# A fitted model's guesses for known or invented materials (not calculations)

rhombohedral Mg$_{5}$Cr$_{8}$Ga$_{12}$Pt$_{5}$ intermetallic (R3, #146) was studied in ML-r2SCAN meta-GGA, where its plasma frequency equals 1.74 eV. Within ML-r2SCAN meta-GGA, the CoSi/SiGe(110) contact is found to have an interface energy of 1.68 J m-2. A dilute Sn solute in Ir (Fm-3m) was studied in ML-r2SCAN meta-GGA, where its impurity solution energy relative to its pure element equals 0.57 eV. Within ML-r2SCAN meta-GGA, an isolated Sb solute atom in cubic Pd (I-43m, #217) is found to have an impurity solution energy relative to its pure element of -1.72 eV. Within ML-r2SCAN+rVV10, trigonal Mg$_{3}$O$_{2}$Se (P-3m1, #164) is found to have a hole effective mass of 1.14 mₑ. Within ML-r2SCAN+rVV10, amorphous Si49B24Nb23Al4 oxide (remark: a learned potential made the glass) is found to have a Young modulus of 50.8 GPa. 1L-SnO supported on Ir(110) was studied in ML-r2SCAN+rVV10, where its rigid work of separation equals 2.95 J m-2. melt-quenched amorphous Si$_{26.2}$Al$_{7.7}$La$_{4.6}$O$_{43.1}$N$_{18.5}$ was studied in ML-HSE06 hybrid DFT (remark: a learned potential made the glass), where its predicted E$_{g}$ including tail states equals 4.49 eV. Ti incorporated on the Ca sublattice (Ti$_{\mathrm{Ca}}$) in trigonal Ca$_{3}$C$_{3}$Se (P3m1, #156) was studied in ML-HSE06 hybrid DFT (remark: further charges may be stable), where its (+1/0) thermodynamic transition level above the valence band edge equals 1.40 eV. Within ML-r2SCAN+rVV10, amorphous In28Ga32Te32S8 (remark: a learned potential made the glass) is found to have a per-atom formation energy of -0.27 eV/atom. A (10-10) slab of hexagonal UO$_{3}$ (uranium oxide) (P6$_{3}$/m, #176) was studied in ML-r2SCAN+U, where its surface energy per unit area equals 0.49 J m-2. Zr3Tl on amorphous HfO2 was studied in ML-r2SCAN meta-GGA (remark: a learned potential made the glass), where its unrelaxed work of adhesion equals 2.65 J m-2. Within ML-r2SCAN meta-GGA, monoclinic Sc$_{4}$NpPu$_{2}$La$_{8}$N$_{15}$ (C2/m, #12) is found to have an electron-phonon resistivity at 300 K of 99 uOhm cm. Within ML-HSE06 hybrid DFT, a Sb interstitial (Sb$_{\mathrm{i}}$) in triclinic BaZn$_{2}$Sb$_{2}$ (barium zinc antimonide) (P1, #1) (remark: further charges may be stable) is found to have a (0/-1) thermodynamic transition level above the valence band edge of 0.11 eV. Within ML-r2SCAN+rVV10, a Zn(0001)/Pd$_{2}$Si(0001) stack (remark: this method failed a lab check) is found to have a work of separation of 2.10 J m-2. Within ML-r2SCAN meta-GGA, tetragonal Hf$_{10}$Mg$_{3}$Zn$_{2}$Ga$_{5}$ intermetallic (I-4, #82) is found to have a plasma frequency of 1.87 eV. As incorporated on the Ge sublattice (As$_{\mathrm{Ge}}$) in orthorhombic GeO (Pca2$_{1}$, #29) (in the growth that favours it most) was studied in ML-r2SCAN+rVV10 with HSE06 band edges (remark: further charges may be stable), where its defect formation energy at mid-gap equals 1.67 eV. CdInAsS (R3m) was studied in ML-r2SCAN+rVV10, quasi-harmonic to first order, where its direction-averaged linear expansion coefficient α$_{L}$(300 K) computed with the r2SCAN functional equals 4.7 ×10⁻⁶ K⁻¹. Within ML-r2SCAN meta-GGA, hexagonal RaPo (P6$_{3}$/mmc, #194) is found to have an ε$_{s}$ of 13.3. Within ML-RPBE, a (11-20) slab of rhombohedral Mg$_{2}$Rh$_{3}$Al$_{2}$ intermetallic (R3m, #160) is found to have a RPBE-calculated hydrogen adsorption energy ΔE_H* of -0.49 eV. tetragonal AuAlS$_{2}$ (gold aluminum sulfide) (I-42d, #122) was studied in ML-HSE06+D3, where its high-frequency dielectric constant equals 6.13. Within ML-HSE06 hybrid DFT, C15H24N2O4 (P1) is found to have a predicted energy gap of 5.42 eV. a stack with a mixed oxide of aluminum (50%) and zirconium (50%) between amorphous SiO$_{2}$ and amorphous HfO$_{2}$ was studied in ML-r2SCAN meta-GGA (remark: a learned potential made the glass; this method failed a lab check; the HfO2 is largely crystalline), where its threshold voltage shift equals 0.038 V. Within ML-r2SCANh, monoclinic GeGaTeO$_{5}$ (C2/c, #15) is found to have an ε$_{s}$ of 16.2. hexagonal Sr$_{4}$CaInNi$_{2}$ intermetallic (P-6m2, #187) was studied in ML-r2SCAN meta-GGA, where its ΔH$_{f}$ equals -0.11 eV/atom. Within ML-r2SCAN meta-GGA, monoclinic LaYO$_{4}$(210) surface (P2$_{1}$/m, #11) (from the bulk band edges) is found to have an ionisation energy of 5.49 eV. Within ML-r2SCAN+U and HSE06, Mn4MoW3O16 (P-1) is found to have a high-frequency dielectric constant of 4.38. Within ML-HSE06 hybrid DFT, tetragonal MnGaTeO$_{6}$ (P4$_{2}$nm, #102) is found to have a predicted energy gap of 2.14 eV. Within ML-r2SCAN meta-GGA, an isolated Cu solute atom in cubic Sc (Fd-3m, #227) is found to have an impurity solution energy relative to its pure element of 0.19 eV. trigonal Ba$_{4}$Zr$_{4}$In$_{5}$Ge$_{5}$ (barium zirconium indium germanide) (P-31c, #163) was studied in ML-r2SCAN meta-GGA, where its plasma frequency equals 2.03 eV. the Zr impurity in Ru at T = 800 K was studied in ML-r2SCAN meta-GGA, where its grain boundary segregation free energy equals -0.61 eV. tetragonal MgSn$_{2}$Hg$_{2}$Bi$_{6}$ intermetallic (P-42m, #111) was studied in ML-r2SCAN+rVV10, where its ΔH$_{f}$ equals 0.07 eV/atom.